Predictions of a model fitted to DFT for known or invented materials (not first-principles results):

ML-r²SCAN gives a neutral missing N atom in MgHf3N4 [R-3m, No. 166] (nitrogen-rich environment) a formation energy E_f of 4.02 eV.
ML-r²SCAN predicts that Li2Mo3Se4 [P-1] has a high-frequency dielectric constant of 10.8.
ML-r2SCAN with HSE06's shift gives B2O3-Al2O3 glass (molar ratio 57:43) (remark: a learned potential made the glass; this method failed a lab check) an estimated Tauc-plot optical bandgap of 6.90 eV.
ML-r²SCAN gives a neutral missing As atom in YSrAs [Pnma, No. 62] (arsenic-rich environment) a formation energy E_f of 4.40 eV.
ML-r2SCAN+rVV10 with HSE06 band edges gives a Ni-for-In substitution in ordered In0.5Al0.5Sb [P-4m2, No. 115] (Δμ at the growth limit of lowest defect ΔH_f) (remark: further charges may be stable) a defect formation energy with E_F halfway between the VBM and CBM of 1.72 eV.
ML-HSE06+D3 predicts that CdHg3Te4PdSe [Pc, No. 7] has an estimated electronic band gap of 0.37 eV.
ML-r²SCAN predicts that Pa3Sb [Pm-3m, No. 221] has a plasma frequency ω_p of 4.65 eV.
ML-r2SCAN+rVV10 predicts that the (001) surface of GeTcO4 [Cmmm] has a surface energy γ of 1.80 J/m^2.
ML-r²SCAN gives (W,Sc)O_x-inserted amorphous SiO2/HfO2 (inserted cations: 75% W, 25% Sc) (remark: a learned potential made the glass; this method failed a lab check; the HfO2 is largely crystalline) a threshold voltage shift of -0.156 V.
ML-r2SCAN+D4 gives As2N [P-3m1, No. 164] a bulk modulus B_0 of 32.9 GPa.
ML-r2SCAN+rVV10 predicts that Ga61Ge39 glass (remark: a learned potential made the glass) has a mass density of 5.57 g/cm^3.
ML-r2SCAN+rVV10 predicts that I41/amd TiO2(112) on I4/mmm Th2N2Te(103) (remark: this method failed a lab check) has a work of separation of 1.36 J/m^2.
an ML model of a learned potential gives amorphous Si49La41Sr10 oxide a mass density of 4.41 g/cm^3.
ML-r2SCAN with HSE06 band edges predicts that the TiH2/Si(111) interface, with segregated Pt (remark: this method failed a lab check) has an n-SBH of 0.43 eV.
ML-HSE06 gives substitutional N in Ge (germanium) [Cmcm, No. 63] (remark: further charges may be stable) a (+/0) level relative to the valence band maximum of 0.26 eV.
ML-r²SCAN predicts that a neutral Si vacancy in CoAl6Si2 [P-62m] (Si-rich) has a formation energy E_f of 1.02 eV.